Predictions of a model fitted to DFT for known or invented materials (not first-principles results):

glassy Se$_{73}$Te$_{27}$ | ML-r2SCAN (remark: a learned potential made the glass) | static relative permittivity ε$_r$: 16.2
amorphous Lu27In13Te60 | ML-r2SCAN (remark: a learned potential made the glass) | static relative permittivity ε$_r$: 19.7
amorphous Al35Hf29Zr21Sc15 oxide | ML-r2SCAN (remark: a learned potential made the glass) | static relative permittivity ε$_r$: 16.7
glassy Ge$_5$In$_{18}$Te$_{77}$ | ML-r2SCAN (remark: a learned potential made the glass) | static relative permittivity ε$_r$: 31.3
glassy Si$_{0.5}$Zn$_{0.5}$O$_{1.5}$ | ML-r2SCAN (remark: a learned potential made the glass) | static relative permittivity ε$_r$: 7.37
glassy B$_{73}$C$_{27}$ (1.971 g/cm3) | ML-r2SCAN (remark: a learned potential made the glass) | static relative permittivity ε$_r$: 13.5
amorphous Si88Zr12 oxynitride with 21% N | ML-r2SCAN (remark: a learned potential made the glass) | static relative permittivity ε$_r$: 5.88
amorphous Zr65Al35 oxynitride with 45% N | ML-r2SCAN (remark: a learned potential made the glass) | static relative permittivity ε$_r$: 22.4
glassy Si$_{0.62}$Pb$_{0.2}$Al$_{0.1}$Mg$_{0.08}$O$_{1.67}$ | ML-r2SCAN (remark: a learned potential made the glass) | static relative permittivity ε$_r$: 7.15
amorphous Si65Al28P7 oxide | ML-r2SCAN (remark: a learned potential made the glass) | static relative permittivity ε$_r$: 4.46
glassy Al$_{0.85}$Zr$_{0.15}$O$_{1.575}$ | ML-r2SCAN (remark: a learned potential made the glass) | static relative permittivity ε$_r$: 10.7
amorphous Ta84Ti11Nb5 oxide | ML-r2SCAN (remark: a learned potential made the glass) | static relative permittivity ε$_r$: 20.3
glassy Ge$_{17}$In$_{22}$Si$_{32}$Te$_{29}$ | ML-r2SCAN (remark: a learned potential made the glass) | static relative permittivity ε$_r$: 24.4
glassy W$_{0.65}$Si$_{0.33}$Li$_{0.02}$O$_{2.62}$ | ML-r2SCAN (remark: a learned potential made the glass) | static relative permittivity ε$_r$: 7.9
glassy Al$_{0.29}$Si$_{0.28}$La$_{0.25}$Sr$_{0.18}$O$_{1.55}$ | ML-r2SCAN (remark: a learned potential made the glass) | static relative permittivity ε$_r$: 11.8
glassy Zn$_{0.72}$Sn$_{0.15}$Si$_{0.08}$Sc$_{0.05}$O$_{1.255}$ | ML-r2SCAN (remark: a learned potential made the glass) | static relative permittivity ε$_r$: 13.0
glassy Sn$_{0.3}$Ti$_{0.1}$Si$_{0.6}$ | ML-r2SCAN (remark: a learned potential made the glass) | static relative permittivity ε$_r$: 20.6
glassy Hf$_{0.38}$La$_{0.31}$B$_{0.31}$O$_{1.69}$ | ML-r2SCAN (remark: a learned potential made the glass) | static relative permittivity ε$_r$: 16.5
glassy Ge$_{11}$S$_{85}$Te$_4$ | ML-r2SCAN (remark: a learned potential made the glass) | static relative permittivity ε$_r$: 5.59
amorphous Si64Zr26Ni10 oxynitride with 62% N | ML-r2SCAN (remark: a learned potential made the glass) | static relative permittivity ε$_r$: 12.4
glassy Te$_{0.57}$Ti$_{0.28}$Pb$_{0.15}$O$_{1.85}$ | ML-r2SCAN (remark: a learned potential made the glass) | static relative permittivity ε$_r$: 24.4
glassy Si$_{0.91}$B$_{0.04}$Ca$_{0.03}$Mg$_{0.02}$O$_{1.93}$ | ML-r2SCAN (remark: a learned potential made the glass) | static relative permittivity ε$_r$: 4.14
amorphous Sn72In23Si5 oxide | ML-r2SCAN (remark: a learned potential made the glass) | static relative permittivity ε$_r$: 14.5
amorphous Si83Mg17 oxide | ML-r2SCAN (remark: a learned potential made the glass) | static relative permittivity ε$_r$: 4.66
glassy Hf$_{0.6}$Sr$_{0.29}$Si$_{0.11}$O$_{1.71}$ | ML-r2SCAN (remark: a learned potential made the glass) | static relative permittivity ε$_r$: 14.7
glassy Si$_{0.81}$B$_{0.19}$O$_x$N$_y$ (N/(N+O) = 0.65) | ML-r2SCAN (remark: a learned potential made the glass) | static relative permittivity ε$_r$: 6.49
glassy Ga$_{0.77}$Al$_{0.23}$O$_{1.5}$ | ML-r2SCAN (remark: a learned potential made the glass) | static relative permittivity ε$_r$: 10.6
glassy Si$_{0.77}$Bi$_{0.18}$Al$_{0.05}$O$_{1.885}$ | ML-r2SCAN (remark: a learned potential made the glass) | static relative permittivity ε$_r$: 5.91
glassy B$_{0.71}$Ta$_{0.29}$O$_{1.79}$ | ML-r2SCAN (remark: a learned potential made the glass) | static relative permittivity ε$_r$: 7.6
amorphous Zr92Si8 oxide | ML-r2SCAN (remark: a learned potential made the glass) | static relative permittivity ε$_r$: 22.2
amorphous As47In10Te43 | ML-r2SCAN (remark: a learned potential made the glass) | static relative permittivity ε$_r$: 23.2
amorphous Ge19Se48S33 | ML-r2SCAN (remark: a learned potential made the glass) | static relative permittivity ε$_r$: 6.54